Properties predicted by machine learning for possibly hypothetical materials

We ran ML-HSE06 with spin–orbit coupling on In0.4375Ga0.5625As/In0.25Al0.5625Ga0.1875As0.3125P0.6875 on In0.875Al0.125As(001) (remark: this method failed a lab check) and found that its conduction band offset of the second layer with respect to the first layer is 0.6 eV. When Be4Sn3Te3Se6 in P1 is calculated with ML-HSE, the estimated E_g is 1.0 eV. We ran ML-r²SCAN+rVV10 with HSE06 band edges on the orthorhombic Ag2SeO4(011)/cubic ZnSe(110) heterointerface and found that its valence band offset of the film with respect to the substrate is -1.2 eV. When a neutral N vacancy in Ni3BiN in P63/mmc (N-rich) is calculated with ML-r²SCAN, the E_form is 0.3 eV. When CdZnVF7 in P21/c is calculated with ML-r²SCAN+rVV10, the ΔE_f is -2.8 eV atom⁻¹. We ran ML-r²SCAN+rVV10 on La(111)/Ti-terminated Ti3AlC2(0001) (remark: this method failed a lab check) and found that its work of separation is 2.8 J m⁻². When amorphous Si83Fe17 oxynitride with 27% N is calculated with ML-r²SCAN+rVV10 (remark: a learned potential made the glass), the Young's modulus E is 107 GPa. We ran ML-r²SCAN on amorphous La42Ag42Al10Ti6 oxide (remark: a learned potential made the glass) and found that its formation energy E_f is -2.5 eV atom⁻¹. We ran ML-r²SCAN with HSE06 band edges on a Co(Zr) center in α-ZrW2O8 (remark: further charges may be stable) and found that its E(-/0) - E_VBM is 1.7 eV. We ran ML-r²SCAN+rVV10 on amorphous Ga58Sn31W11 oxide (remark: a learned potential made the glass) and found that its Young's modulus E is 109 GPa. When NiV2Ga4(112) surface in I4/mmm is calculated with an ML model of the study of adsorption in HSE06 (starting from r²SCAN's structures), the adsorption energy E_ads of O at the HSE06 level is -1.0 eV. When Sn3Cr on an a-SiO2 substrate is calculated with ML-r²SCAN (remark: a learned potential made the glass), the unrelaxed work of adhesion is 0.0 J m⁻². When Al0.75Ga0.25As/Al0.3125Ga0.6875P grown on AlAs0.25P0.75(001) is calculated with ML-HSE06 with spin–orbit coupling (remark: this method failed a lab check), the valence band offset of the first layer with respect to the second layer is 0.3 eV. When W3Ti on amorphous HfO2 with 2 O/nm² between them is calculated with ML-r²SCAN (remark: a learned potential made the glass), the unrelaxed work of adhesion is 3.5 J m⁻². We ran ML-r²SCAN+rVV10 on F-43m ZnS(110) on I23 Bi12GeO20(110) (remark: this method failed a lab check) and found that its work of separation is 0.6 J m⁻². We ran ML-HSE06 with spin–orbit coupling on Si0.25Ge0.75/Si0.9375Sn0.0625 grown on Si0.8125Ge0.1875(110) (remark: this method failed a lab check) and found that its conduction band offset of the second layer with respect to the first layer is -0.2 eV. When Ca3Zr2O7(001) surface in I4/mmm is calculated with ML-r²SCAN, the ionization potential (IP) is 5.1 eV. When TaRu5 in P-62m is calculated with ML-DFT-LDA, the ΔE_f is -0.1 eV atom⁻¹. We ran an ML model of a dielectric-dependent hybrid with spin–orbit coupling on β-Al0.75In0.5Ga0.75O3/β-Ga2O3 grown on β-Al1.5In0.25Ga0.25O3(001) (remark: this method failed a lab check) and found that its conduction band offset of the second layer with respect to the first layer is 0.0 eV. When monolayer BiOBr on ZrTe2 is calculated with ML-r²SCAN+rVV10 with HSE06 band edges (remark: this method failed a lab check), the φ_Bn is 0.1 eV. We ran ML-r²SCAN on Nb2SiAs2Pb7C3 in Pm and found that its bulk modulus K is 38 GPa. When CaTi4N5 in R-3m is calculated with ML-r²SCAN, the estimated E_g is 0.0 eV. When a Li(Mg) center in Mg2Mo3O8 in P63mc is calculated with ML-r²SCAN with HSE06 band edges (remark: further charges may be stable), the E(-/0) - E_VBM is 1.0 eV. When Ca5Sn2Te2 in Cmce is calculated with ML-r²SCAN+rVV10, the estimated E_g is 0.8 eV. We ran ML-HSEsol on CaTe in P63mc (remark: without LO-TO splitting) and found that its maximum zone-center phonon frequency (no LO-TO splitting) is 199 cm-1. We ran ML-HSE06 with spin–orbit coupling on AlAs0.875Sb0.125/GaAs0.8125P0.1875 grown on GaAs0.5P0.5(110) (remark: this method failed a lab check) and found that its valence band offset of the first layer with respect to the second layer is -0.1 eV. We ran ML-r²SCAN on PbCaAl4O8 in Imm2 and found that its ε_s is 15. We ran ML-r²SCAN+rVV10 with HSE06 band edges on monolayer BiOBr/Ni(111) (remark: this method failed a lab check) and found that its φ_Bn is -0.5 eV. When Rh(111)/polar orthorhombic hafnia-type ZrO2(100) is calculated with ML-r²SCAN+rVV10 with HSE06 band edges, the φ_Bn is 2.0 eV. When Cs2ScBr5 in P4/mmm is calculated with ML-r²SCAN+rVV10, the ΔE_f is -2.0 eV atom⁻¹. When Mg2ZnSiN in C2221 is calculated with ML-r²SCAN, the shear elastic modulus is 58 GPa. We ran ML-HSE06 with spin-orbit coupling where it matters, averaged at 300 K, over all directions on Zn2HfON2 in I-4m2 and found that its HSE06 mean hole effective mass m_h* is 1.2 m₀.